Learned estimates of DFT results for materials that may not exist:

N8 Sn5 Sr2 (space group Pmn21, orthorhombic), temperature: 300 by ML-r2SCAN -> isotope-pure κ_ph at T = 300 K, averaged over directions (BTE, r2SCAN) 3 W/m-K
monolayer Sb2Te3 on a Zn (10-10) electrode by ML-r2SCAN+rVV10 -> work of separation without relaxation 0.4 J/m²
a-Hf0.7La0.3OxNy (N/(N+O) = 0.32) by ML-r2SCAN (remark: a learned potential made the glass) -> static relative permittivity ε_r 24
crystalline Tc3Sr/a-ZrO2 interface, interfacial oxygen 2 nm⁻² by ML-r2SCAN (remark: a learned potential made the glass; this method failed a lab check) -> effective metal work function 3.5 eV